Rough figures, taken from calculations and perturbed at random.

The entry for ZrSSe/MoSi<sub>2</sub>N<sub>4</sub> bilayer records the approximate r²SCAN+rVV10 with HSE06 band edges ΔE<sub>c</sub> (ZrSSe relative to MoSi<sub>2</sub>N<sub>4</sub>) as about -1.44 eV.
For the ΔE<sub>c</sub> (MoSSe relative to MoSeTe) for MoSSe/MoSeTe bilayer, the approximate r²SCAN+rVV10 with HSE06 band edges value is about 0.2 eV.
The approximate r²SCAN+rVV10 with HSE06 band edges prediction for the ΔE<sub>c</sub> (BN relative to CaFI) of BN/CaFI bilayer is about 0.94 eV.
Q: What is the approximate r²SCAN+rVV10 with HSE06 band edges ΔE<sub>c</sub> (PbO relative to SiH) for PbO on SiH? A: about 1.19 eV.
Evaluating the ΔE<sub>c</sub> (CH relative to PdSe<sub>2</sub>) for CH/PdSe<sub>2</sub> bilayer with approximate r²SCAN+rVV10 with HSE06 band edges gives about 2.6 eV.
The approximate r²SCAN+rVV10 with HSE06 band edges value of the ΔE<sub>c</sub> (Mo<sub>0.5</sub>W<sub>0.5</sub>Se<sub>2</sub> relative to HfS<sub>2</sub>) for Mo<sub>0.5</sub>W<sub>0.5</sub>Se<sub>2</sub>/HfS<sub>2</sub> bilayer is about 1.26 eV.
As for MoSTe on MoTe2, the ΔE<sub>c</sub> (MoSTe relative to MoTe<sub>2</sub>) with approximate r²SCAN+rVV10 with HSE06 band edges comes out at 0.47 eV.
Within the approximate r²SCAN+rVV10 with HSE06 band edges approximation, the ΔE<sub>c</sub> (PbI<sub>2</sub> relative to GaSe) for PbI<sub>2</sub>/GaSe bilayer takes the value -0.8 eV.
With the approximate r²SCAN+rVV10 with HSE06 band edges functional, the ΔE<sub>c</sub> (BiOBr relative to BiTeCl) for BiOBr/BiTeCl bilayer works out to 0.86 eV.
The entry for WSeTe/Mo<sub>0.75</sub>W<sub>0.25</sub>Te<sub>2</sub> bilayer records the approximate r²SCAN+rVV10 with HSE06 band edges ΔE<sub>c</sub> (WSeTe relative to Mo<sub>0.75</sub>W<sub>0.25</sub>Te<sub>2</sub>) as about 0.93 eV.
Q: What is the approximate r²SCAN+rVV10 with HSE06 band edges ΔE<sub>c</sub> (GeH relative to Mo<sub>0.75</sub>W<sub>0.25</sub>Te<sub>2</sub>) for GeH/Mo<sub>0.75</sub>W<sub>0.25</sub>Te<sub>2</sub> bilayer? A: 0.53 eV.
According to approximate r²SCAN+rVV10 with HSE06 band edges, the ΔE<sub>c</sub> (WTeS relative to In<sub>2</sub>Se<sub>3</sub>-oct) for WTeS/In2Se3-oct bilayer equals about 0.88 eV.
With approximate r²SCAN+rVV10 with HSE06 band edges, the ΔE<sub>c</sub> (MoSi<sub>2</sub>N<sub>4</sub> relative to GeI<sub>2</sub>) for MoSi<sub>2</sub>N<sub>4</sub>/GeI<sub>2</sub> bilayer is 0.1 eV.
